- Mg6Ti6NiRh4 (I4/mmm): ML-DFT-r2SCAN estimated band gap 0.00 eV
- CrGePdO7 (C2/c): ML-r2SCAN+rVV10 estimated band gap 1.28 eV
- Ca2N (Pa-3): ML-r2SCAN+rVV10 estimated band gap 0.00 eV
- Y2W7Zn3 (P2/m): ML-DFT-r2SCAN estimated band gap 0.00 eV
- Cs2BaV2O7 (R-3m): ML-DFT-r2SCAN estimated band gap 4.07 eV
- SrZr3C2N2 (R-3m): ML-DFT-r2SCAN estimated band gap 0.00 eV
- Y4Rh3Ge (P2/m): ML-DFT-r2SCAN estimated band gap 0.00 eV
- TlAuGa2Se4 (I-42m): ML-DFT-r2SCAN estimated band gap 0.32 eV
- Fe5Mo5O14 (C222): ML-r2SCAN+U estimated band gap 1.44 eV
- Ba6NaLuSi4Ge3 (P4/nmm): ML-vdW-DF-cx estimated band gap 0.00 eV
- V8CN4 (R-3m): ML-DFT-r2SCAN estimated band gap 0.00 eV
- Sb8As3PS4 (R-3m): ML-DFT-r2SCAN estimated band gap 0.00 eV